Estimates from a network trained on simulations for materials that may not exist (not first-principles results):

When the (102) facet of tetragonal Na2NiZnSb2 (I-42d) is calculated with ML-RPBE, the adsorption energy of Cl by RPBE is -1.32 eV.
When the (110) surface of FSi (Pm-3m) is calculated with ML-RPBE, the adsorption energy of OH by RPBE is -0.36 eV.
We ran ML-RPBE on the (0001) facet of hexagonal CePd2Zn3 (P6/mmm) and found that its adsorption energy of O by RPBE is -1.83 eV.
We ran ML-RPBE on the (001) facet of orthorhombic SmCo2As2 (Pnma) and found that its adsorption energy of H by RPBE is -0.67 eV.
We ran ML-RPBE on the (110) surface of Ti3AuZn4 (P4/mmm) and found that its adsorption energy of N by RPBE is -2.16 eV.
When the (100) facet of orthorhombic Ca5Y5MgScAu12 (Immm) is calculated with ML-RPBE, the adsorption energy of C by RPBE is 2.94 eV.
When the (01-18) surface of Ti3Sc2Hf3N8 (R-3m) is calculated with ML-r2SCAN, the adsorption energy of NH2 by r2SCAN is -1.17 eV.
We ran ML-r2SCAN on the (100) facet of monoclinic CuZnGa3 (C2/m) and found that its adsorption energy of H2O by r2SCAN is -0.29 eV.
We ran ML-r2SCAN on the (40-3) facet of monoclinic Ca2Ni3Mo3P6 (C2/m) and found that its adsorption energy of H by r2SCAN is -0.66 eV.
We ran ML-RPBE on the (22-1) facet of monoclinic Sc15Si6Se2O4 (Cm) and found that its adsorption energy of C by RPBE is 1.39 eV.
When the (010) facet of fergusonite gadolinium niobate is calculated with ML-RPBE, the adsorption energy of N by RPBE is 2.67 eV.
When the (0001) facet of rhombohedral Ga3Pd4 (R-3m) is calculated with an ML model of the study of adsorption in HSE06 (starting from r2SCAN's structures), the adsorption energy of CO by HSE06 is -0.70 eV.
We ran ML-RPBE on the (111) facet of tetragonal CePt3Ni (P4mm) and found that its adsorption energy of Cl by RPBE is -1.42 eV.
We ran ML-RPBE on the (110) surface of Sc3In2Ni6Ge (Fm-3m) and found that its adsorption energy of C by RPBE is 1.53 eV.
When the (211) surface of TiNbV6Si3 (P4mm) is calculated with ML-RPBE, the adsorption energy of N by RPBE is -2.52 eV.
We ran ML-RPBE on the (010) surface of BaSiO3 (P-1) and found that its adsorption energy of OH by RPBE is 1.76 eV.
We ran an ML model of the study of adsorption in HSE06+D4 (starting from r2SCAN's structures) on the (001) facet of tetragonal Y2NbNi9 (P4/mmm) and found that its adsorption energy of S by HSE06+D4 is -3.39 eV.
When the (11-21) surface of LaFeIn (P-62m) is calculated with ML-RPBE, the adsorption energy of CO by RPBE is -1.67 eV.
When the (20-21) facet of trigonal KNb12As8Se8 (P-3m1) is calculated with ML-r2SCAN, the adsorption energy of F by r2SCAN is -1.85 eV.
We ran ML-RPBE on the (11-20) facet of rhombohedral MnGe7Te8 (R3m) and found that its adsorption energy of O by RPBE is 0.91 eV.
When the (114) surface of Au5Cs6O12 (I4/mmm) is calculated with ML-RPBE, the adsorption energy of H by RPBE is -1.83 eV.
We ran ML-RPBE on the (20-1) facet of monoclinic Pd3AgHf (P21/m) and found that its adsorption energy of N by RPBE is 0.55 eV.
We ran ML-RPBE on the (10-1) facet of monoclinic C4HN7O3 (P21/c) and found that its adsorption energy of N by RPBE is 2.40 eV.
When the (311) surface of HgAl2Se4 (Fd-3m) is calculated with an ML model of the study of adsorption in HSE06 (starting from r2SCAN's structures), the adsorption energy of H by HSE06 is -0.12 eV.
When the (110) surface of Al2SiO (I-42d) is calculated with an ML model of the study of adsorption in HSE06+D4 (starting from r2SCAN's structures), the adsorption energy of H by HSE06+D4 is -0.48 eV.
When the (21-30) surface of Cr2As (P-62m) is calculated with an ML model of the study of adsorption in HSE06 (starting from r2SCAN's structures), the adsorption energy of OH by HSE06 is -1.05 eV.
We ran ML-RPBE on the (20-1) facet of monoclinic AsBi3O6 (C2) and found that its adsorption energy of COOH by RPBE is 0.34 eV.
We ran ML-BEEF-vdW, on RPBE's structures on the (110) facet of tetragonal ruthenium aluminide (P4/mmm) and found that its adsorption energy of N by BEEF-vdW is -0.60 eV.
We ran an ML model of the study of adsorption in HSE06+D4 (starting from r2SCAN's structures) on the (010) facet of marcasite-type ruthenium dinitride and found that its adsorption energy of H by HSE06+D4 is -0.26 eV.
We ran an ML model of the study of adsorption in HSE06 (starting from r2SCAN+rVV10's structures) on the (2-1-12) facet of trigonal HoAl3Cl12 (P3112) and found that its adsorption energy of H by HSE06 is 1.32 eV.
When the (221) facet of tetragonal Pr2Pd2Ag (P4/mbm) is calculated with ML-RPBE, the adsorption energy of H by RPBE is -0.37 eV.
When the (0001) facet of hexagonal MoAlB4 (P6/mmm) is calculated with ML-RPBE, the adsorption energy of C by RPBE is 2.75 eV.